crystal & symmetry & functional & hole effective mass along c [mₑ] \\
\hline
zinc nickel tantalum oxide ZnNiTaO₆ & No. 46 & ML-r2SCAN meta-GGA & 3.9 \\